Estimated by a model fitted to DFT

Q: What does surrogate r²SCAN+rVV10 give for I4_1md NbAs(103) deposited on Fd-3m MgCu2(100)?
A: The interface separation energy is 2.21 J/m².

Task: estimate the surrogate r²SCAN+rVV10 result for Fm-3m Ni(110) deposited on I4/mcm W5Si3(110).
Answer: interface separation energy 5.29 J/m²

Q: What does surrogate r²SCAN+rVV10 give for Fd-3m Ge(110) deposited on Fddd Sc2Te3(001)?
A: The interface separation energy is 1.12 J/m².

Q: What does surrogate r²SCAN+rVV10 give for Sr(001) on MnP-structured NiGe(210) (remark: this method has passed no lab check, and failed one on pairs that react)?
A: The work of interfacial separation per unit area is 2.05 J/m².

Q: What does surrogate r²SCAN+rVV10 give for C2/m TiO(001) deposited on P-3m1 BaMg2Sb2(0001) (remark: this method failed a lab check: work of separation)?
A: The interface separation energy is 1.2 J/m².

Task: estimate the surrogate r²SCAN+rVV10 result for P6_3/mmc NiSb(10-11) deposited on P4/mmm NbRu(111).
Answer: interface separation energy 3.75 J/m²

Task: estimate the surrogate r²SCAN+rVV10 result for Cd(0001) on Ga-terminated 211 MAX-structured Ti2GaC(0001) (remark: this method has passed no lab check, and failed one on pairs that react).
Answer: work of interfacial separation per unit area 1.46 J/m²

Q: What does surrogate r²SCAN+rVV10 give for P4/mmm MnPt(001) deposited on F-43m ZnTe(100) (remark: this method failed a lab check: work of separation)?
A: The interface separation energy is 1.6 J/m².

Q: What does surrogate r²SCAN+rVV10 give for Ir(111) on ilmenite-structured MgTiO3(0001) (remark: this method failed a lab check: a work of adhesion's change between two substrates)?
A: The work of interfacial separation per unit area is 0.99 J/m².

Q: What does surrogate r²SCAN+rVV10 give for P63/mmc La(0001) on P3121 GeO2(10-10) (remark: this method failed a lab check: work of separation)?
A: The interface separation energy is 3.61 J/m².

Task: estimate the surrogate r²SCAN+rVV10 result for Fd-3m MgCu2(100) on Fm-3m LiBr(100) (remark: this method failed a lab check: work of separation).
Answer: interface separation energy 0.4 J/m²

Task: estimate the surrogate r²SCAN+rVV10 result for R3m BaTiO3(11-20) deposited on I4_1/a SrAu2O4(110).
Answer: interface separation energy 1.5 J/m²